Estimated by a model fitted to DFT

When a B–Ba defect pair ($\mathrm{B_{Sn}}$–$\mathrm{Ba_{Sn}}$) in rutile SnO$_{2}$ in P4$_{2}$/mnm, No. 136 is calculated with ML-HSE06 hybrid DFT (remark: shallow levels aren't counted), the (−2/−3) CTL above the VBM is 2.21 eV.
When Be migration by the interstitial mechanism in LaAlO3 in R-3c (rhombohedral, charge +2) is calculated with ML-predicted r2SCAN meta-GGA, the migration barrier is 1.26 eV.
When a C–Fe defect pair ($\mathrm{C_{O}}$–$\mathrm{Fe_{Al}}$) in sapphire (Al$_{2}$O$_{3}$) is calculated with surrogate HSE06 hybrid DFT, the pair binding energy for neutral pair from neutral constituents (positive if bound) is 1.19 eV.
We ran ML-predicted HSE06 hybrid DFT on a F–vacancy defect pair ($\mathrm{F_{N}}$–$\mathrm{V_{N}}$) in hexagonal GaN and found that its pair binding energy for neutral pair from neutral constituents (positive if bound) is 0.84 eV.